a-Sc11.9Si11.5Mg8.8Ge6.1O61.8
functional: ML-r2SCAN meta-GGA
remark: a learned potential made the glass
predicted band gap including tail states: 4.14 eV

non-crystalline Ga0.4As0.32S0.28
functional: ML-r²SCAN+D3
remark: a learned potential made the glass
predicted bandgap without tail states: 1.84 eV

amorphous Se57Al37Y6 oxynitride with 25% N
functional: ML-HSE06 hybrid DFT
remark: a learned potential made the glass
predicted band gap including tail states: 3.61 eV

amorphous Sc42As36Al22 oxide
functional: ML-HSE06 hybrid DFT
remark: a learned potential made the glass
predicted band gap including tail states: 5.00 eV

a-Si23.6Al8.8Sc2.8O64.7
functional: ML-HSE06 hybrid DFT
remark: a learned potential made the glass
predicted band gap including tail states: 5.75 eV

a-Si31.2Al3.5O60.8N4.6
functional: ML-HSE06 hybrid DFT
remark: a learned potential made the glass
predicted band gap including tail states: 5.51 eV

a-GeAsS (atomic ratio Ge:As:S = 28:18:54)
functional: ML-HSE06 hybrid DFT
remark: a learned potential made the glass
predicted bandgap without tail states: 2.50 eV

a-Mg24.7Si16.8Ti2.7O40.2N15.6
functional: ML-r2SCAN meta-GGA
remark: a learned potential made the glass
predicted band gap including tail states: 2.78 eV